Surrogate-model predictions

Er(0001) (P63/mmc) deposited on HoTe(100) (Fm-3m) by ML-estimated r2SCAN+rVV10 => work of separation W_sep 1.83 J m-2
Fm-3m TaN(100) on P63/mmc PdTe(0001) by ML-estimated r2SCAN+rVV10 => work of separation W_sep 1.88 J m-2
NiSb(0001) (P63/mmc) deposited on LaMg2(111) (Fd-3m) by ML-estimated r2SCAN+rVV10 => work of separation W_sep 3.09 J m-2
V2C(010) (Pbcn) deposited on Fe3C(010) (Pnma) by ML-estimated r2SCAN+rVV10 => work of separation W_sep 5.31 J m-2
Mo5Si3(110) (I4/mcm) deposited on Hf5Si3(10-10) (P63/mcm) by ML-estimated r2SCAN+rVV10 => work of separation W_sep 4.07 J m-2
Zn(0001) on KCl(001) (rock salt structure) by ML-estimated r2SCAN+rVV10 (remark: this method failed a lab check: a work of adhesion's change between two substrates) => work of separation W_sep 0.29 J m-2
Ru(10-11) (P63/mmc) deposited on LuRh2(100) (Fd-3m) by ML-estimated r2SCAN+rVV10 => work of separation W_sep 4.33 J m-2
Tc(10-10) (P63/mmc) deposited on Mg3NF3(100) (Pm-3m) by ML-estimated r2SCAN+rVV10 (remark: this method failed a lab check: work of separation) => work of separation W_sep 1.97 J m-2
La2Pd2O5(100) (P42/m) deposited on AlInP2(100) (P-4m2) [zincblende (110)] by ML-estimated r2SCAN+rVV10 => work of separation W_sep 1.58 J m-2
BaWO4(112) (I41/a) deposited on RbSmO2(10-14) (R-3m) by ML-estimated r2SCAN+rVV10 => work of separation W_sep 0.75 J m-2
Au(111) (Fm-3m) deposited on NbIr3(110) (Pm-3m) by ML-estimated r2SCAN+rVV10 => work of separation W_sep 3.45 J m-2
FeAl6(001) (Cmcm) deposited on Tm(0001) (P63/mmc) by ML-estimated r2SCAN+rVV10 => work of separation W_sep 3.12 J m-2